Machine-learning estimates, not calculations

Compound, Symmetry, System, Theory, Result
baddeleyite-type HfO2, -, pair made of an Al substitutional on Hf and a Te substitutional on O (AlHf–TeO), ML-estimated HSE06, binding energy (positive if they attract) (between neutral defects) 3.03 eV
4H-SiC, P63mc, "diffusion of the Re_C-V_C complex, neutral charge state", ML-estimated r2SCAN, migration barrier 4.34 eV
α-Al2O3, -, pair made of a Be substitutional on Al and an O-on-Al antisite defect (BeAl–OAl), ML-HSE06, binding energy (positive if they attract) (Fermi level at mid-gap) 0.56 eV